Estimates, from a fitted model

# ML-estimated total thermal conductivity [W/(m K)]; ML-estimated ΔH_f [eV/atom]
Cs₃Y₂ScI₃Br₉ 0.47 -2.0
Ca₂.₈₈Fe₀.₀₉Mn₀.₀₂₁Ba₀.₀₀₉Al₂Si₃O₁₂ 6.7 -3.4
Na₀.₉Li₀.₁Cl 3.2 -2.1
N₀.₀₄₆Ta₀.₈₇₄As 5.4 -0.59
H₂Se 4.2 -0.06
CdIr₂ 18 0.11
V₂Te₃W₂O₁₇ 1.6 -1.8
tetragonal MgSnP₂ (space group I4̄2d) 8.0 -0.42